Compound; Space group; System; Method; Result
Au₅Ga₂Tb; I4/mmm; (1 0 5) slab; ML-DFT (r2SCAN); ΔE_CH₃* (r2SCAN) 0.52 eV
HoIn₇Pd₂; I4/mmm; (4 1 1) slab; ML-RPBE; E_ads(O) from RPBE -0.64 eV
F₃TeTh₃; Cmcm; (1 3 0) slab; an ML model of the study of adsorption in HSE06+D4 (starting from r2SCAN's structures); HSE06+D4 adsorption energy of hydrogen -0.86 eV
AlCa₂O₄; I4/mmm; (1 1 0) slab; an ML model of the study of adsorption in HSE06 (starting from r2SCAN's structures); Ead of S using HSE06 -0.61 eV
Ti8ThS3; C2/m; (10-1) surface; ML-DFT (r2SCAN); meta-GGA (r2SCAN) adsorption energy for *F -2.98 eV
CuFe₂Zn; F4̄3m; (1 1 0) slab; ML-RPBE; E_ads(N) from RPBE -0.45 eV
As₂Se₃Y₄; P3̄m1; (0001) slab; ML-RPBE; E_ads(S) from RPBE 1.20 eV
GeIn₂S; I4̄2d; (1 1 2) slab; an ML model of the study of adsorption in HSE06 (starting from r2SCAN's structures); CO adsorption energy (HSE06) -0.34 eV
GeS₄Te₄V₄; F4̄3m; (2 1 0) slab; an ML model of the study of adsorption in HSE06+D4 (starting from r2SCAN's structures); HSE06+D4 adsorption energy of hydrogen -0.14 eV
Ac₂C₃Ca₁₄Cu₁₄Ge₇; I4̄m2; (0 0 1) slab; an ML model of the study of adsorption in HSE06+D4 (starting from r2SCAN's structures); HSE06+D4 adsorption energy of nitrogen -0.77 eV
NiSr₃; Pm3̄m; (1 1 1) slab; ML-RPBE; RPBE adsorption energy of CO -1.54 eV
Cs2GaReN4; I-4; (312) surface; ML-RPBE; E_ads(N) from RPBE 1.32 eV
MgNiO₇Ta₂; C2; (1 1 0) slab; ML-RPBE; RPBE adsorption energy of CO -0.52 eV
FeSr; Cmcm; (0 1 0) slab; an ML model of the study of adsorption in HSE06+D4 (starting from r2SCAN's structures); HSE06+D4 adsorption energy of fluorine -2.79 eV
Pd2AuP; P4/mmm; (001) surface; an ML model of the study of adsorption in HSE06+D4 (starting from r2SCAN's structures); OH adsorption energy (HSE06+D4) 0.36 eV
FePd₃; Pm3̄m; (1 1 1) slab; an ML model of the study of adsorption in HSE06+D4 (starting from r2SCAN's structures); HSE06+D4 adsorption energy of hydrogen -0.66 eV
AlPO4; P-1; (01-1) surface; ML-RPBE; E_ads(H) from RPBE 1.43 eV
YScSi4Rh2; I-4m2; (100) surface; ML-RPBE; E_ads(H) from RPBE -0.43 eV
In₄PtSr; Cmcm; (1 1 2) slab; ML-RPBE; E_ads(N) from RPBE 0.99 eV
Mo5Te2Se6; Cmce; (010) surface; ML-DFT (r2SCAN); ΔE_OH* (r2SCAN) 0.42 eV
C₉Sc₆Ta₂Ti; Pnma; (0 1 0) slab; ML-DFT (r2SCAN); meta-GGA (r2SCAN) adsorption energy for *H -1.34 eV
GaLa₂Ni; P2₁/m; (1 0 1̄) slab; ML-RPBE; RPBE adsorption energy of OH -1.69 eV
O₃SmW; Pnma; (1 1 3̄) slab; an ML model of the study of adsorption in HSE06 (starting from r2SCAN+rVV10's structures); CO adsorption energy (HSE06) -1.74 eV
Au₂Cd₄Pt₃Zn₂; Cmmm; (0 1 0) slab; an ML model of the study of adsorption in HSE06 (starting from r2SCAN's structures); H₂O adsorption energy (HSE06) -0.30 eV